Estimates for ideal, clean interfaces

Im-3m Cs(100) on Fm-3m La(100)
functional: surrogate r²SCAN+rVV10
work of separation: 0.4 J m⁻²